Estimated by a model fitted to DFT

{"formula": "ZnSe", "case": "diffusing Sn interstitials, q = 0, zinc-blende", "xc": "ML-r2SCAN", "long-range migration barrier [eV]": 0.69}